Calculated results with some random noise added

Formula; Space group; Case; Method; Remark; Result
diamond cubic Si; -; bismuth–tellurium complex (Bi_{Si}–Te_{Si}); approximate HSE06; -; ε(3+/+) − Ev 0.28 eV
w-AlN; -; beryllium incorporated on the aluminum sublattice; approximate HSE06; -; Ec − ε(0/-) 4.48 eV
alpha-Al2O3; -; lanthanum–oxygen complex (La_{Al}–O_{i}); approximate HSE06; -; complex binding energy (La_{Al}^0 + O_{i}^+ ⇌ (La_{Al}–O_{i})^+, positive if bound) 1.02 eV
hafnon (HfSiO4); -; aluminum–silicon complex (Al_{Si}–Si_{Hf}); approximate HSE06; Al_Si–Si_Hf can rearrange into a lower defect; ε(0/-) − Ev 0.47 eV
monoclinic ZrO2; P21/c; Cl on O's site next to Si on Zr's site; approximate HSE06; the host may rearrange around Cl_O–Si_Zr(+3); ε(3+/+) − Ev 0.51 eV
zinc blende GaAs; F-43m; beryllium–gallium complex (Be_{Ga}–Ga_{As}); approximate HSE06; -; complex binding energy (Be_{Ga}^- + Ga_{As}^- ⇌ (Be_{Ga}–Ga_{As})^2-, positive if bound) -0.17 eV
hexagonal La2O3; -; strontium–vacancy complex (Sr_{La}–V_{La}); approximate HSE06; "the host may rearrange around Sr_La–v_La(0); the host may rearrange around v_La(0)"; complex binding energy (Sr_{La}^0 + V_{La}^0 ⇌ (Sr_{La}–V_{La})^0, positive if bound) 0.91 eV
orthorhombic YF3; Pnma; boron diffusing interstitially, q=+3; approximate HSE06; -; migration energy (Em) parallel to [0 1 0] 1.36 eV
monoclinic Ga2O3; -; nitrogen incorporated on the oxygen sublattice; approximate HSE06; -; ε(+/0) − Ev 1.24 eV
HfO2; Pca21; Ti on Hf's site next to a vacancy of O; approximate HSE06; -; complex binding energy (Ti_{Hf}^2- + V_{O}^0 ⇌ (Ti_{Hf}–V_{O})^2-, positive if bound) 0.29 eV
orthorhombic NiSi; Pnma; migration of the Mo_{Ni}–V_{Ni} pair; approximate r2SCAN; -; migration energy (Em) parallel to [0 1 0] 2.7 eV
4H-SiC; P6_3mc; beryllium–germanium complex (Be_{Si}–Ge_{Si}); approximate HSE06; -; complex binding energy (Be_{Si}^- + Ge_{Si}^0 ⇌ (Be_{Si}–Ge_{Si})^-, positive if bound) -0.14 eV
anatase TiO2; I4_1/amd; magnesium–yttrium complex (Mg_{Ti}–Y_{Ti}); approximate HSE06; -; complex binding energy (Mg_{Ti}^2- + Y_{Ti}^- ⇌ (Mg_{Ti}–Y_{Ti})^3-, positive if bound) 0.13 eV
rock salt MgO; Fm-3m; zinc diffusing interstitially, q=0; approximate r2SCAN; -; Em (3D) 1.12 eV
InGaZnO4; P2/m; Al on Ga's site next to N on O's site, an ordered alloy; approximate HSE06; "Al_Ga–N_O(+4) has rearranged away from the named sites; Al_Ga–N_O(+4) may not be converged"; ε(4+/2+) − Ev 0.87 eV
hexagonal BN; P6_3/mmc; nickel diffusing interstitially, q=0; approximate r2SCAN; -; migration energy in the (0 0 1) plane 0.38 eV
rutile SnO2; -; indium–indium complex (In_{Sn}–In_{Sn}); approximate HSE06; -; complex binding energy (In_{Sn}^- + In_{Sn}^- ⇌ (In_{Sn}–In_{Sn})^2-, positive if bound) -0.46 eV
alpha-SnO; P4/nmm; fluorine–yttrium complex (F_{O}–Y_{Sn}); approximate HSE06; F_O–Y_Sn(0) has rearranged away from the named sites; complex binding energy (F_{O}^+ + Y_{Sn}^+ + 2 e⁻ ⇌ (F_{O}–Y_{Sn})^0, positive if bound) 0.75 eV
wurtzite GaN; -; boron–fluorine complex (B_{Ga}–F_{N}); approximate HSE06; -; complex binding energy (B_{Ga}^0 + F_{N}^0 ⇌ (B_{Ga}–F_{N})^0, positive if bound) 0.88 eV
α-quartz GeO2; -; oxygen divacancy (V_{O}–V_{O}); approximate HSE06; -; ε(0/-) − Ev 5.51 eV
zinc-blende InP; F-43m; Cd on In's site next to O on P's site; approximate HSE06; -; complex binding energy (Cd_{In}^- + O_{P}^+ ⇌ (Cd_{In}–O_{P})^0, positive if bound) 0.81 eV
ZnO; P63mc; As migration by the interstitial mechanism, wurtzite, charge +3; approximate r2SCAN; In r2SCAN a form with the displaced host atom further from the guest, or the host further rearranged, lies up to 0.4 eV below the lowest compact form; migration energy in the (0 0 1) plane 0.94 eV
zinc blende ZnSe; F-43m; aluminum–chlorine complex (Al_{Zn}–Cl_{Se}); approximate HSE06; the host may rearrange around Al_Zn–Cl_Se(0); ε(2+/0) − Ev 1.94 eV
HfZrO4; Pc; gallium–strontium complex (Ga_{Hf}–Sr_{Hf}), an ordered alloy; approximate HSE06; the host may rearrange around Ga_Hf–Sr_Hf(-1); Ec − ε(-/3-) 4.11 eV
zinc blende ZnTe; F-43m; aluminum diffusing interstitially, q=+1; approximate HSE06; -; Em (3D) 0.97 eV
sinoite (Si2N2O); -; boron–vacancy complex (B_{Si}–V_{N}); approximate HSE06; "B_Si–v_N(+2) can rearrange into a lower defect; B_Si–v_N can rearrange into a lower defect"; ε(2+/0) − Ev 0.53 eV
cubic diamond (C); -; boron–carbon complex (B_{C}–C_{i}); approximate HSE06; -; ε(-/2-) − Ev 5.09 eV
bixbyite In2O3; Ia-3; vacancy of In next to a vacancy of O; approximate HSE06; "the host may rearrange around v_In–v_O(+3); the host may rearrange around v_In(+1)"; complex binding energy (V_{In}^+ + V_{O}^2+ ⇌ (V_{In}–V_{O})^3+, positive if bound) 0.73 eV
rhombohedral LaAlO3; R-3c; silicon–vacancy complex (Si_{Al}–V_{O}); approximate HSE06; -; ε(2+/+) − Ev 3.96 eV
bulk 2H-WS2; P6_3/mmc; bromine diffusing interstitially, q=+1; approximate r2SCAN; -; migration energy in the (0 0 1) plane 0.36 eV
2H-MoS2; -; fluorine–tantalum complex (F_{S}–Ta_{Mo}); approximate HSE06; -; complex binding energy (neutral pair from neutral constituents, positive if bound) 1.22 eV
diamond-cubic Ge; Fd-3m; carbon–nitrogen complex (C_{Ge}–N_{Ge}); approximate HSE06; -; ε(0/-) − Ev 0.03 eV